ML-r2SCAN+rVV10 with HSE06 band edges gives Cu(111) on ThO2(110) (fluorite structure) an electron barrier of 3.35 eV. ML-r2SCAN+rVV10 with HSE06 band edges gives Cd(0001) on Sr-ended SrHfO3(010) (orthorhombic perovskite structure) an electron barrier of 2.66 eV.